Machine-learning estimates, not calculations

When Fe3Al2Si4(001) with a vanadium(111) overlayer is calculated with ML-estimated r2SCAN+rVV10, the work of separation is 5.1 J/m².
We ran ML-estimated r2SCAN+rVV10 on P63/mmc Mo2GaC(0001) on Fm-3m ZrB12(110) and found that its work of separation is 4.9 J/m².